Estimated by a model fitted to DFT

{"formula": "corundum alumina", "case": "interstitial Te (Te_{i}) diffusion, 2- charge state", "xc": "ML-DFT-r2SCAN", "migration barrier [eV]": 2.11}
{"formula": "monoclinic hafnium oxide", "case": "substitutional In on the Hf site adjacent to a native O interstitial (In_{Hf}–O_{i})", "xc": "surrogate DFT-HSE06", "remark": "shallow levels aren't counted", "(2+/+) CTL above the VBM [eV]": 0.34}
{"formula": "beta-gallium oxide", "case": "substitutional Mo on the Ga site adjacent to substitutional Si on the Ga site (MoGa–SiGa)", "xc": "ML-estimated DFT-HSE06", "association energy (neutral pair from neutral constituents, positive if bound) [eV]": 0}
{"formula": "wurtzite GaN", "sg": "P63mc", "case": "Y on Ga's site next to interstitial Ga", "xc": "surrogate DFT-HSE06", "association energy (n-type limit, E_F = E_c, positive if bound) [eV]": 0.54}